Estimates for ideal, clean interfaces

Task: estimate the estimated r²SCAN+rVV10 result for tantalum monoboride (010) (Cmcm)/bismuth(01-12) (R-3m).
Answer: work of separation W<sub>sep</sub> 2.86 J m-2

Task: estimate the estimated r²SCAN+rVV10 result for gallium arsenide (100) (F-43m)/PrSF(001) (P4/nmm).
Answer: work of separation W<sub>sep</sub> 0.94 J m-2

Q: What does estimated r²SCAN+rVV10 give for copper aluminum diselenide (110) (I-42d)/strontium zinc oxide (101) (Pnma)?
A: The work of separation W<sub>sep</sub> is 0.99 J m-2.

Task: estimate the estimated r²SCAN+rVV10 result for tungsten monoboride (001) (I4<sub>1</sub>/amd)/beryllium fluoride (10-11) (P3<sub>1</sub>21) (remark: this method failed a lab check: work of separation).
Answer: work of separation W<sub>sep</sub> 0.8 J m-2

Q: What does estimated r²SCAN+rVV10 give for lead telluride (111) (Fm-3m)/zinc selenide (111)A (F-43m)?
A: The work of separation W<sub>sep</sub> is 0.44 J m-2.

Task: estimate the estimated r²SCAN+rVV10 result for Pd<sub>16</sub>S<sub>7</sub>(110) (I-43m)/V<sub>2</sub>GaC(10-10) (P6<sub>3</sub>/mmc).
Answer: work of separation W<sub>sep</sub> 2.33 J m-2

Q: What does estimated r²SCAN+rVV10 give for holmium arsenide (100) (Fm-3m)/nickel monosilicide (001) (Pnma)?
A: The work of separation W<sub>sep</sub> is 1.69 J m-2.

Q: What does estimated r²SCAN+rVV10 give for zirconium(10-11) (P6<sub>3</sub>/mmc)/scandium trialuminide (110) (Pm-3m)?
A: The work of separation W<sub>sep</sub> is 3.37 J m-2.

Task: estimate the estimated r²SCAN+rVV10 result for P-3m1 Sc2C(0001) on P63/mmc BN(0001) (remark: this method failed a lab check: work of separation).
Answer: work of separation W<sub>sep</sub> 0.69 J m-2

Q: What does estimated r²SCAN+rVV10 give for indium antimonide (100) (F-43m)/silver aluminum telluride (101) (I-42d)?
A: The work of separation W<sub>sep</sub> is 0.56 J m-2.

Task: estimate the estimated r²SCAN+rVV10 result for palladium diarsenide (100) (Pa-3)/cadmium silicon arsenide (101) (I-42d) (remark: this method failed a lab check: work of separation).
Answer: work of separation W<sub>sep</sub> 0.72 J m-2

Task: estimate the estimated r²SCAN+rVV10 result for nickel germanide (011) (Pnma)/iridium(111) (Fm-3m).
Answer: work of separation W<sub>sep</sub> 3.29 J m-2

Task: estimate the estimated r²SCAN+rVV10 result for potassium(100) (Im-3m)/potassium fluoride (100) (Fm-3m) (remark: this method failed a lab check: work of separation).
Answer: work of separation W<sub>sep</sub> 0.16 J m-2

Task: estimate the estimated r²SCAN+rVV10 result for P63/mmc V2AlC(10-10) on Pnma PtSi(101).
Answer: work of separation W<sub>sep</sub> 2.22 J m-2

Q: What does estimated r²SCAN+rVV10 give for V<sub>8</sub>N(100) (P4<sub>2</sub>/mnm)/palladium(110) (Fm-3m)?
A: The work of separation W<sub>sep</sub> is 4.98 J m-2.

Task: estimate the estimated r²SCAN+rVV10 result for Fm-3m BaSe(100) on Aea2 Si2CN4(100).
Answer: work of separation W<sub>sep</sub> 0.76 J m-2

Q: What does estimated r²SCAN+rVV10 give for Mo5Ge3(110) (I4/mcm) on top of Ag2BaSnSe4(001) (I222) (remark: this method failed a lab check: work of separation)?
A: The work of separation W<sub>sep</sub> is 1.83 J m-2.

Q: What does estimated r²SCAN+rVV10 give for P4/mmm MnPd(110) on P63/mmc Ru(0001)?
A: The work of separation W<sub>sep</sub> is 4.01 J m-2.

Q: What does estimated r²SCAN+rVV10 give for an antimony(0001) coating on tantalum carbide (110) (remark: this method has passed no lab check, and failed one on pairs that react)?
A: The work of separation W<sub>sep</sub> is 1.49 J m-2.

Task: estimate the estimated r²SCAN+rVV10 result for a rhodium(111) coating on molybdenum diboride (01−12) (remark: this method has passed no lab check, and failed one on pairs that react).
Answer: work of separation W<sub>sep</sub> 4.34 J m-2

Q: What does estimated r²SCAN+rVV10 give for Pm-3m FeCo(110) on I4/mcm Nb5Si3(100)?
A: The work of separation W<sub>sep</sub> is 4.11 J m-2.

Q: What does estimated r²SCAN+rVV10 give for P63/mmc ScTe(10-10) on Pnma YCuS2(001) (remark: this method failed a lab check: work of separation)?
A: The work of separation W<sub>sep</sub> is 0.77 J m-2.

Q: What does estimated r²SCAN+rVV10 give for I-4 Ti3Ge(101) on Pnna BiNbO4(010) (remark: this method failed a lab check: work of separation)?
A: The work of separation W<sub>sep</sub> is 2.88 J m-2.

Q: What does estimated r²SCAN+rVV10 give for chromium dioxide (100) (P4<sub>2</sub>/mnm)/palladium thiophosphate (0001) (P-3m1) (remark: this method failed a lab check: work of separation)?
A: The work of separation W<sub>sep</sub> is 0.45 J m-2.